Crystal & Symmetry & Functional & Figure of merit ρλ along the optimal transport axis [×10⁻¹⁶ Ω m²] \\
\hline
La$_{6}$CN & P$\bar{3}$1c & ML-DFT (r2SCAN) & 30.1 \\
Li$_{5}$Ce$_{3}$Zr$_{4}$Te$_{2}$S$_{8}$ & Cm & ML-DFT (r2SCAN) & 44.8 \\